All values below are estimates from a machine-learned model of what the named method would give, not calculations or measurements. Some random noise has been added.

The surrogate hybrid DFT (HSE06) prediction for the binding energy for neutral defects (positive = bound) of an Ag interstitial defect next to a vanadium substitutional on Ge in zinc blende SiGe (compositionally ordered alloy) is about 2.1 eV.
Here the interstitial binding energy (relative to the existing neutral cluster and a distant neutral interstitial, positive if bound) for the F_i defect trapped by a complex of one vacancy and four Se on adjoining lattice sites in germanium is given by surrogate hybrid DFT (HSE06) as 1.04 eV.
What does surrogate hybrid DFT (HSE06) give for the binding energy (positive if they attract) (between neutral defects) of the Na-Al pair (Na_Si–Al_Si) in zinc-blende SiGe (an ordered alloy)? about 0.6 eV.
Applied to the Na_Si-Bᵢ associate in zinc-blende SiGe (ordered alloy), surrogate hybrid DFT (HSE06) gives the binding energy (positive if they attract) (between neutral defects) as 4.33 eV.
For a system consisting of a pair made of Cr in an interstitial position and vanadium in an interstitial position in Ge, the surrogate hybrid DFT (HSE06) binding energy (neutral pair from neutral constituents, isolated defects minus complex) is about 2.0 eV.
With surrogate hybrid DFT (HSE06), the binding energy (positive if they attract) (between neutral defects) for the (Li_{Ge} + Scᵢ) complex in zinc-blende Si₀.₅Ge₀.₅ (modeled as an ordered alloy) is 2.8 eV.
